Estimates for ideal, clean interfaces

estimated r2SCAN+rVV10 gives a cubic Li (110)/cubic Rh (110) junction a work of separation of 3.28 J/m².
estimated r2SCAN+rVV10 gives a cubic Cr (100)/orthorhombic V3B4 (001) junction a work of separation of 6.37 J/m².
estimated r2SCAN+rVV10 gives Cd(0001) on WO3(010) (monoclinic tungsten trioxide structure) (remark: this method failed a lab check: a work of adhesion's change between two substrates) a work of separation of 0.49 J/m².
estimated r2SCAN+rVV10 predicts that a cubic Cu (111)/cubic K3OI (100) junction (remark: this method failed a lab check: work of separation) has a work of separation of 1.02 J/m².